Neural-network predictions for known or invented materials

## Cu2BeSiOSe3 [Cm, #8], temp. 300 K
ML-r²SCAN results
median group speed of heat-conducting phonon modes: 2.51 km s⁻¹

## AgAsO3 [R-3, #148], temp. 300 K
ML-r²SCAN results
median group speed of heat-conducting phonon modes: 2.77 km s⁻¹

## Ca2ZnP2 [Cmc21, #36], temp. 300 K
ML-r²SCAN+rVV10 results
median group speed of heat-conducting phonon modes: 3.05 km s⁻¹

## Sr5Ca3S8 [R-3m], at 300 K
ML-r²SCAN+rVV10 results
median group speed of heat-conducting phonon modes: 2.84 km s⁻¹

## PtMgSe [P213, #198], temp. 300 K
ML-r²SCAN results
median group speed of heat-conducting phonon modes: 1.76 km s⁻¹

## Sr5Ni3Se8 [R-3m, #166], temp. 300 K
ML-r²SCAN+rVV10 results
median group speed of heat-conducting phonon modes: 2.03 km s⁻¹

## BaMnFe4O8 [F-43m, #216], temp. 300 K
ML-r²SCAN+U results
median group speed of heat-conducting phonon modes: 3.02 km s⁻¹

## Ca7MgMo8O32 [I-4, #82], temp. 300 K
ML-r²SCAN+U results
median group speed of heat-conducting phonon modes: 2.52 km s⁻¹

## C6H4CuN4O2 [P212121], at 300 K
ML-r²SCAN+rVV10 results
median group speed of heat-conducting phonon modes: 2.08 km s⁻¹

## SrHg7Zn8S16 [P1, #1], temp. 300 K
ML-r²SCAN+rVV10 results
median group speed of heat-conducting phonon modes: 1.47 km s⁻¹

## SrGd14Mg7Sn7O43 [R3, #146], temp. 300 K
ML-r²SCAN results
median group speed of heat-conducting phonon modes: 2.98 km s⁻¹

## Fe2SnO4F2 [Pnma, #62], temp. 300 K
ML-r²SCAN results
median group speed of heat-conducting phonon modes: 3.11 km s⁻¹

## Sr3DyRhO6 [R-3c, #167], temp. 300 K
ML-r²SCAN results
median group speed of heat-conducting phonon modes: 2.90 km s⁻¹

## Sr2ZrO4 [P42/ncm], at 300 K
ML-r²SCAN results
median group speed of heat-conducting phonon modes: 2.74 km s⁻¹

## ZnCrS4 [P21], at 300 K
ML-r²SCAN results
median group speed of heat-conducting phonon modes: 2.48 km s⁻¹

## Mg2GeSiN4 [Pmn21], at 300 K
ML-r²SCAN results
median group speed of heat-conducting phonon modes: 4.88 km s⁻¹